Calculated results with some random noise added

approximate HSE06 hybrid DFT gives the (v_C + v_C) complex in 4H-SiC a binding energy (positive if they attract) (v_C(+1) + v_C(+1) → v_C–v_C(+2)) of 1.53 eV.

approximate HSE06 hybrid DFT gives the (Si_Hf + Ta_Hf) complex in ferroelectric orthorhombic HfO2 a binding energy (positive if they attract) (Si_Hf(+1) + Ta_Hf(+1) → Si_Hf–Ta_Hf(+2)) of 0.27 eV.

approximate HSE06 hybrid DFT gives Mg on Zr's site next to Nb on Zr's site in monoclinic ZrO2 (space group P21/c) a binding energy (positive if they attract) (Mg_Zr(-2) + Nb_Zr(0) → Mg_Zr–Nb_Zr(-2)) of 0.01 eV.

approximate HSE06 hybrid DFT predicts that the (Ge_Si + Ni_i) complex in c-Si (remark: Ge_Si–Ni_i(+1) is lower with its parts further apart) has a binding energy (positive if they attract) (Ge_Si(0) + Ni_i(0) + h⁺ → Ge_Si–Ni_i(+1)) of -0.19 eV.